{"formula": "monoclinic N2O4Tl2", "sg": "P21/c", "xc": "ML-hybrid DFT (HSE06)", "electronic permittivity": 3.72}
{"formula": "triclinic BiCl4Rb", "sg": "P-1", "xc": "ML-DFT (r2SCAN)", "electronic permittivity by r2SCAN": 3.31}
{"formula": "Mg2B2O5", "sg": "P1", "xc": "ML-hybrid DFT (HSE06)", "electronic permittivity": 2.56}
{"formula": "monoclinic Hg6K4S3Sc2Se16Sn4", "sg": "C2/m", "xc": "ML-HSE06, on the structure from r²SCAN", "electronic permittivity in HSE06": 6.26}
{"formula": "monoclinic europium(II) molybdate", "sg": "P21/c", "xc": "ML-HSE06, on the structure from r²SCANh", "electronic permittivity in HSE06": 5.29}
{"formula": "tetragonal Ba2O5Y2", "sg": "P4/mmm", "xc": "ML-hybrid DFT (HSE06)", "electronic permittivity": 3.69}
{"formula": "trigonal Br15Li3Rb4W2", "sg": "P3m1", "xc": "ML-DFT (r2SCAN)", "electronic permittivity": 3.47}
{"formula": "monoclinic O14ScTi4Y3", "sg": "C2/c", "xc": "ML-r²SCANh", "electronic permittivity": 4.99}